Estimated by a model fitted to DFT

crystal	functional	remark	ideal work of separation [J/m²]
monoclinic niobium diarsenide (20-1)/bcc niobium(100)	ML-estimated r²SCAN+rVV10	-	3.96
δ-NbN(100)/anti-ThCr2Si2-type Gd<sub>2</sub>BiO<sub>2</sub>(103)	ML-estimated r²SCAN+rVV10	-	1.71
hexagonal carbon(0001)/rhombohedral calcium cyanamide (01-12)	ML-estimated r²SCAN+rVV10	this method failed a lab check: work of separation	0.29
cubic BaNbO<sub>3</sub>(111)/C15 LuIr<sub>2</sub>(111)	ML-estimated r²SCAN+rVV10	-	3.09
C2/c SrGa4O7(001) on R-3c PrAlO3(11-20)	ML-estimated r²SCAN+rVV10	-	1.82
rhombohedral alumina(01-12)/orthorhombic yttrium orthoferrite (110)	ML-estimated r²SCAN+rVV10	-	2.41
P63/mmc Ti(0001) on C2/m TaAs2(10-1)	ML-estimated r²SCAN+rVV10	-	3.94
hexagonal potassium antimonide (0001)/zircon-type yttrium orthovanadate (110)	ML-estimated r²SCAN+rVV10	-	0.62
rhombohedral NaInS<sub>2</sub>(10-14)/tetragonal K<sub>2</sub>MgH<sub>4</sub>(001)	ML-estimated r²SCAN+rVV10	-	0.55
tetragonal FeNi(100)/orthorhombic lanthanum chromite (100)	ML-estimated r²SCAN+rVV10	this method failed a lab check: work of separation	1.42
monoclinic Pt<sub>3</sub>Si(11-1)/hexagonal niobium diboride (11-20)	ML-estimated r²SCAN+rVV10	-	3.96
trigonal praseodymium oxysulfide (0001)/orthorhombic Ba<sub>2</sub>ZnBi<sub>2</sub>(110)	ML-estimated r²SCAN+rVV10	-	0.45
cubic ScPt<sub>3</sub>(111)/rock-salt potassium hydride (100)	ML-estimated r²SCAN+rVV10	this method failed a lab check: work of separation	1.02
Pm-3m VTc(100) on C2/m BaBiO3(111)	ML-estimated r²SCAN+rVV10	this method failed a lab check: work of separation	4.05
tantalum pentoxide (110) (B-type pentoxide structure) with a gold(111) overlayer	ML-estimated r²SCAN+rVV10	this method failed a lab check: a work of adhesion's change between two substrates	0.73
rhombohedral diyttrium carbide (10-14)/CdSb-type zinc monoarsenide (010)	ML-estimated r²SCAN+rVV10	this method failed a lab check: work of separation	1.98